Predictions of a model fitted to DFT for materials that may not exist (not simulated directly)

As$_{2}$Te$_{3}$(100) with a ZnGa$_{2}$O$_{4}$(111) overlayer; ML-r2SCAN+rVV10; interfacial dipole: 0.00 eV
Ag-Mn-Au compound Ag$_{2}$MnAu (space group Fm$\bar{3}$m, no. 225); ML-DFT-r2SCAN; speed of sound (transverse waves): 1.56 km/s
Bi$_{4}$B$_{6}$O$_{15}$ (space group C2/c, no. 15); ML-r2SCAN shifted to the HSE06 gap; photovoltaic efficiency limit of a 0.5 μm film from direct optical transitions: 0.0 %
CdZn2Se3 (space group Cc), As on Se's site; ML-r2SCAN+rVV10, against HSE06's band edges; energy separation between the deepest defect level and the nearest band edge: 0.69 eV
yttrium vanadium telluride Y$_{3}$VTe (space group P2$_{1}$/m, no. 11); ML-r2SCAN+rVV10; cohesion energy calculated with SO coupling: 4.59 eV/atom
Lu-Zn compound LuZn$_{4}$ (space group I4/m, no. 87); ML-DFT-r2SCAN; Fermi-surface rms average of v$_{F}$: 7.78 ×10⁵ m/s
GaTi3Ni12 (space group P4/mmm); ML-DFT-r2SCAN; ⟨ε$_{2}$^inter⟩ (800–2500 nm): 41.2
Sr4RhB (space group C2/c); ML-DFT-r2SCAN; electronic DOS at the Fermi energy: 0.583 per eV per atom
CaScZnIn (space group F-43m); ML-DFT-r2SCAN (remark: probably metallic, and in good metals electrons carry most of the heat); minimum lattice thermal conductivity: 0.669 W/mK
MgSi$_{9}$Al$_{2}$ (space group P6/mmm, no. 191); ML-DFT-r2SCAN; imaginary part of the dielectric function at 633 nm: 10.9
tantalum palladium carbide Ta$_{2}$PdC (space group R$\bar{3}$m, no. 166); ML-DFT-r2SCAN; Fermi-surface rms average of v$_{F}$: 4.90 ×10⁵ m/s
P3In2Ga2 (space group P-1); ML-DFT-r2SCAN; longitudinal sound velocity v$_{L}$: 4.69 km/s
zirconium oxide ZrO$_{2}$ (space group P2$_{1}$/c, no. 14), niobium substituting for zirconium; ML-DFT-HSE06 (remark: further charges may be stable); donor ionization energy (+/0): 1.56 eV
Hf-Zn compound Hf$_{2}$Zn$_{3}$ (space group P2$_{1}$/m, no. 11); ML-r2SCAN+rVV10; ρλ: 22.4 ×10⁻¹⁶ Ω m²
Na(110) coating on Y$_{2}$O$_{3}$(110); ML-r2SCAN+rVV10; vertical distance across the interface: 2.23 Å
La$_{6}$GeSb$_{2}$Ni$_{3}$ (space group C2/m, no. 12); ML-r2SCAN+rVV10; predicted energy gap including spin-orbit interaction: 0.00 eV
Ni$_{12}$Ge$_{3}$Al (space group P4/mmm, no. 123); ML-DFT-r2SCAN; spin polarisation at the Fermi level: -67 %
Rb-Mg-Zn compound Rb$_{5}$MgZn$_{6}$ (space group Immm, no. 71); ML-DFT-r2SCAN (remark: probably metallic, and in good metals electrons carry most of the heat); minimum lattice thermal conductivity: 0.278 W/mK
palladium arsenide Pd$_{5}$As (space group Cm, no. 8); ML-DFT-r2SCAN; CIELAB lightness L*: 81.5
BiInTeSe$_{2}$ (space group P4/nmm, no. 129); ML-r2SCAN+SOC; r²SCAN bandgap including SOC: 0.26 eV
Ba$_{3}$LiSeCl$_{6}$ (space group F$\bar{4}$3m, no. 216); ML-DFT-HSE06; crystallographic density D$_{x}$: 3.57 g/cm³
Mo-Rh-Ir compound MoRh$_{2}$Ir (space group P1, no. 1); ML-DFT-r2SCAN; E-modulus: 413 GPa
non-crystalline Te-Se-Ge (34 at.% Se and 27 at.% Ge, balance Te); ML-r2SCAN+rVV10 (remark: a learned potential made the glass); avg. bond length: 2.531 Å
Sr$_{6}$Sn$_{3}$Mo$_{3}$As$_{10}$Pd$_{12}$ (space group Pnma, no. 62); ML-DFT-r2SCAN; ħω_p (intraband, unscreened): 2.05 eV
Dy3MoI9O30 (space group R-3); ML-r2SCAN+rVV10; upper limit of the phonon spectrum: 894 cm⁻¹
ordered In$_{1.5}$Ga$_{0.5}$O$_{3}$ (space group R$\bar{3}$, no. 148), fluorine substituting for oxygen; ML-DFT-HSE06 (remark: further charges may be stable); donor ionization energy (+/0): 0.03 eV
Mg$_{2}$ZnGaCo$_{2}$B$_{3}$O$_{12}$ (space group P2$_{1}$/c, no. 14); ML-DFT-HSE06; electronic polarizability α$_{e}$: 20.4 Å³ per formula unit
actinium lutetium iridium oxide AcLuIrO$_{5}$ (space group C2/m, no. 12); ML-r2SCAN and PBEsol+U; wavenumber of the most intense infrared band: 489 cm⁻¹
cerium iron selenide Ce$_{3}$FeSe (space group P2$_{1}$/m, no. 11); ML-r2SCAN+rVV10; ρλ product along the least favorable axis: 64 ×10⁻¹⁶ Ω m²
niobium gallium germanide Nb$_{4}$GaGe (space group P4/mcc, no. 124); ML-DFT-r2SCAN; θ$_{D}$: 457 K
Ba$_{2}$ZrS$_{4}$(101) with a rhombohedral InSe(0001) overlayer; ML-r2SCAN+rVV10; shortest nearest-neighbour distance across the interface: 3.20 Å
Sr$_{10}$Ge$_{3}$Te$_{12}$O$_{8}$ (space group P31m, no. 157); ML-r2SCAN shifted to the HSE06 gap; direct absorption edge (α = 1 μm⁻¹): 1.53 eV